Estimated by a model fitted to DFT

{"compound": "monoclinic hafnia", "system": "(Cd_Hf–Zr_Hf) defect complex", "method": "ML-estimated HSE06", "remark": "shallow levels aren't counted", "(-1/-2) thermodynamic transition level above the valence band edge [eV]": 1.14}